Properties predicted by machine learning for real and hypothetical materials (not calculations)

## CsTiI₄ (cesium titanium iodide) (C2/m)
ML-r2SCAN+U+rVV10 shifted to the HSE06 gap results
E_onset (direct absorption, α = 10/μm): 3.01 eV

## Na₂Zn₃S₄O₁₂ (C2/c)
ML-r2SCAN shifted to the HSE06 gap results
E_onset (direct absorption, α = 10/μm): 6.05 eV

## Tb₂PtH₄ (terbium platinum hydride) (I4₁22)
ML-r2SCAN+rVV10 shifted to the HSE06 gap results
E_onset (direct absorption, α = 10/μm): 1.93 eV

## NaCoPdF₆ (sodium cobalt palladium fluoride) (P-31c)
ML-r2SCAN+U shifted to the HSE06 gap results
E_onset (direct absorption, α = 10/μm): 4.06 eV

## SnNa₂SbP (P2₁/m)
ML-r2SCAN+rVV10 shifted to the HSE06 gap results
E_onset (direct absorption, α = 10/μm): 1.75 eV

## Zr₂O₅S (Aem2)
ML-r2SCAN shifted to the HSE06 gap with spin–orbit coupling results
E_onset (direct absorption, α = 10/μm): 4.09 eV

## Ni₂CoSi₃P₆O₂₄ (P1)
ML-r2SCAN+U shifted to the HSE06 gap results
E_onset (direct absorption, α = 10/μm): 3.68 eV

## C₁₁H₁₇ClPd (P-1)
ML-r2SCAN+rVV10 shifted to the HSE06 gap results
E_onset (direct absorption, α = 10/μm): 4.57 eV

## V₂MnMg₆Ba₃S₁₆ (R-3m)
ML-r2SCAN shifted to the HSE06 gap results
E_onset (direct absorption, α = 10/μm): 1.64 eV

## Au₂InAlTe₄ (gold indium aluminum telluride) (I222)
ML-r2SCAN shifted to the HSE06 gap results
E_onset (direct absorption, α = 10/μm): 2.34 eV

## Ca₇H₄P₆O₂₄ (P-1)
ML-r2SCAN shifted to the HSE06 gap results
E_onset (direct absorption, α = 10/μm): 8.75 eV

## MgPb3O4 (P-62c)
ML-r2SCAN shifted to the HSE06 gap results
E_onset (direct absorption, α = 10/μm): 3.40 eV

## AgYSe2 (R3m)
ML-r2SCAN shifted to the HSE06 gap results
E_onset (direct absorption, α = 10/μm): 3.13 eV

## K₂WS₄ (potassium tungsten sulfide) (Pnma)
ML-r2SCAN+rVV10 shifted to the HSE06 gap results
E_onset (direct absorption, α = 10/μm): 2.96 eV

## Ba4Na8ThNp6O28 (P3m1)
ML-r2SCAN shifted to the HSE06 gap results
E_onset (direct absorption, α = 10/μm): 4.59 eV

## HfAlLaBaO₆ (F-43m)
ML-r2SCAN+U shifted to the HSE06 gap results
E_onset (direct absorption, α = 10/μm): 6.17 eV

## Sr₂LiF₈ (strontium lithium fluoride) (P-1)
ML-r2SCAN shifted to the HSE06 gap results
E_onset (direct absorption, α = 10/μm): 3.16 eV

## C4H3KN2O2Se (P2/c)
ML-r2SCAN+rVV10 shifted to the HSE06 gap results
E_onset (direct absorption, α = 10/μm): 3.86 eV

## CoP₂O₆ (cobalt(II) metaphosphate) (C2/c)
ML-r2SCAN+U shifted to the HSE06 gap results
E_onset (direct absorption, α = 10/μm): 7.21 eV

## CoScTe (cobalt scandium telluride) (I4₁/acd)
ML-r2SCAN shifted to the HSE06 gap results
E_onset (direct absorption, α = 10/μm): 1.76 eV

## K₃LuF₇ (potassium lutetium fluoride) (Cm)
ML-r2SCAN shifted to the HSE06 gap results
E_onset (direct absorption, α = 10/μm): 3.08 eV

## La₂ZnTiO₆ (lanthanum zinc titanate) (R3)
ML-r2SCAN shifted to the HSE06 gap results
E_onset (direct absorption, α = 10/μm): 5.16 eV

## BaBi2B4O10 (P-1)
ML-r2SCAN shifted to the HSE06 gap with spin–orbit coupling results
E_onset (direct absorption, α = 10/μm): 4.53 eV

## Bi₂Pb₂Se₂S₃ (P-3m1)
ML-r2SCAN+rVV10 shifted to the HSE06 gap results
E_onset (direct absorption, α = 10/μm): 2.14 eV

## Fe₂SeO₃Br₂ (P2₁/m)
ML-r2SCAN+U+rVV10 shifted to the HSE06 gap results
E_onset (direct absorption, α = 10/μm): 4.22 eV

## Rb3Sc3US8 (R-3m)
ML-r2SCAN+rVV10 shifted to the HSE06 gap results
E_onset (direct absorption, α = 10/μm): 4.15 eV

## RbSiS₃ (P-31m)
ML-r2SCAN+rVV10 shifted to the HSE06 gap results
E_onset (direct absorption, α = 10/μm): 4.22 eV

## Ca2InSbO6 (P21/c)
ML-r2SCAN shifted to the HSE06 gap results
E_onset (direct absorption, α = 10/μm): 5.09 eV

## La2H4S (R-3m)
ML-r2SCAN shifted to the HSE06 gap results
E_onset (direct absorption, α = 10/μm): 3.57 eV

## CsPbVSe₄ (cesium lead vanadium selenide) (P2₁/m)
ML-r2SCAN+rVV10 shifted to the HSE06 gap results
E_onset (direct absorption, α = 10/μm): 2.36 eV

## Bi4CrWO12 (C2)
ML-r2SCAN+U shifted to the HSE06 gap results
E_onset (direct absorption, α = 10/μm): 3.63 eV

## C₁₁H₁₀N₄O₃ (P-1)
ML-r2SCAN+rVV10 shifted to the HSE06 gap results
E_onset (direct absorption, α = 10/μm): 3.51 eV